Throughout this document, values are a machine-learned model's estimates of what the named functional would produce, not calculations or measurements. Some random noise has been added.

ML-predicted HSE06 | one Sn atom in place of a host Al atom with interstitial O as its nearest neighbour in θ-Al2O3 | pairing energy (isolated neutral defects minus neutral pair, positive if bound) | 3.46 eV
Note that the ML-predicted HSE06 binding energy (cost of moving the two defects far apart, all species neutral) for the 1NN complex of Y substituting for Ti with a single S atom replacing O in tetragonal SrTiO3 is 0.3 eV.
For the 1NN complex of Ti occupying one Si site with H occupying one C site in SiC (F-43m), the ML-predicted HSE06 binding energy (energy released when two neutral defects form a neutral pair) is 1.7 eV.
Note that the ML-predicted HSE06 pair binding energy (energy of the isolated neutral defects minus that of the neutral pair) for a defect pair in zircon, ZrSiO4 with a single Mn interstitial next to Se substituting for O is 0.1 eV.
The ML-predicted HSE06 prediction for the neutral-pair binding energy of a substitutional As atom directly beside the Ni interstitial in C (Fd-3m) is 2.0 eV.
In the ML-predicted HSE06 description of the nearest-neighbour pair of the Hf_La substitutional defect and interstitial B in La2O3, the association energy (energy released on pairing, with all species neutral) is 1.8 eV.
With the ML-predicted HSE06 functional, the defect-pair binding energy (all species neutral, positive for attraction) for a defect pair in WS2 (P63/mmc) with Sn occupying one W site next to interstitial Zn works out to about 1.94 eV.
Checked the ML-predicted HSE06 pair binding energy (energy of the isolated neutral defects minus that of the neutral pair) for the nearest-neighbour pair of the Br_N substitutional defect and one Co atom in an interstitial position in GaN (P63mc) and got about 0.9 eV.
For a single Sr atom replacing In as a nearest neighbour of a vacant In site in InGaZnO4 (remark: all defects neutral), the defect-defect binding energy at the ML-predicted HSE06 level of theory is about -0.6 eV.
For the defect-pair binding energy for the nearest-neighbour configuration of the Se_O substitutional defect and Fe substituting for Ga in Ga2O3 (remark: all defects neutral), the ML-predicted HSE06 value is 0.1 eV.
With the ML-predicted HSE06 functional, the pairing energy (isolated neutral defects minus neutral pair, positive if bound) for GeO2 (P3121) with one Zr atom in an interstitial position sitting right next to Mg on the Ge sublattice works out to 7.47 eV.
